Surrogate-model predictions

ML-predicted r2SCAN+rVV10 gives tetragonal dihafnium silicide (211) on a trigonal platinum ditelluride (0001) substrate an interface separation energy of 1.7 J/m2.